Estimated by a model fitted to DFT

Q: What does estimated DFT-r2SCAN give for interstitial Ti (Ti_i) diffusion in orthorhombic Si2N2O (1+ charge state)?
A: The migration barrier is 0.78 eV.